Output of a DFT surrogate for known or invented materials (not calculations).

With ML-r2SCAN+rVV10, we obtain for P-3m1 CaMg2Sb2(0001) on Fd-3m Si(100), fit 3 (remark: this method failed a lab check) an interface separation energy of 1.2 J m⁻².